Estimated by a model fitted to DFT

surrogate r2SCAN meta-GGA predicts that Ti migration by the interstitial mechanism in SiC (space group F-43m) (3C, charge +1) has a migration barrier of 2.36 eV.
estimated HSE06 hybrid DFT gives La on the Al site adjacent to an interstitial C atom (La_Al–C_i) in theta-alumina a binding energy (positive if they attract) (La_Al(0) + C_i(0) → La_Al–C_i(0)) of 0.37 eV.
estimated HSE06 hybrid DFT predicts that C on the La site adjacent to Sn on the La site (C_La–Sn_La) in hexagonal lanthanum oxide (space group #164) has a binding energy (positive if they attract) (C_La(+1) + Sn_La(-1) → C_La–Sn_La(0)) of 1.04 eV.
estimated HSE06 hybrid DFT predicts that Mo on the W site adjacent to Zn on the W site (Mo_W–Zn_W) in 2H-tungsten disulfide has a binding energy (positive if they attract) (Mo_W(0) + Zn_W(-2) → Mo_W–Zn_W(-2)) of -0.12 eV.
ML-predicted r2SCAN meta-GGA predicts that interstitial N (N_i) diffusion in monoclinic hafnium oxide (space group #14) (monoclinic, q=+1) has a migration barrier of 2.3 eV.
ML-predicted HSE06 hybrid DFT gives C on the Sn site adjacent to an O vacancy defect (C_Sn–v_O) in cassiterite (tin dioxide) a binding energy (positive if they attract) (between neutral defects) of 1.18 eV.
ML-HSE06 hybrid DFT predicts that Be on the In site adjacent to F on the O site (Be_In–F_O) in bixbyite indium oxide has a binding energy (positive if they attract) (Be_In(0) + F_O(+1) → Be_In–F_O(+1)) of 0.5 eV.
ML-estimated HSE06 hybrid DFT predicts that Sr on the B site adjacent to a N vacancy defect (Sr_B–v_N) in h-boron nitride (space group #194) has a binding energy (positive if they attract) (Fermi level at the valence band's top) of 3.27 eV.
ML-predicted r2SCAN meta-GGA predicts that interstitial Y (Y_i) diffusion in cubic zinc sulfide (space group #216) (zinc-blende, q=+3) has a migration barrier of 1.45 eV.
estimated HSE06 hybrid DFT gives Mn on the Al site adjacent to Zr on the Al site (Mn_Al–Zr_Al) in aluminum nitride a binding energy (positive if they attract) (Mn_Al(+2) + Zr_Al(+1) → Mn_Al–Zr_Al(+3)) of -1.02 eV.
estimated HSE06 hybrid DFT predicts that Mg on the Ga site adjacent to P on the Ga site (Mg_Ga–P_Ga) in beta-gallium oxide (space group #12) has a binding energy (positive if they attract) (Mg_Ga(-1) + P_Ga(+2) → Mg_Ga–P_Ga(+1)) of 0.99 eV.
ML-HSE06 hybrid DFT gives interstitial N next to interstitial vanadium (V, which isn't a vacancy) in wurtzite GaN (space group P63mc) a binding energy (positive if they attract) (Fermi level at the conduction band's bottom) of 1.98 eV.